compound & theory & remark & separation work [J m⁻²] \\
\hline
HoHg(100) (Pm$\bar{3}$m) deposited on CuAl(11$\bar{2}$) (C2/m) & ML-r2SCAN+rVV10 & this method failed a lab check & 3.00 \\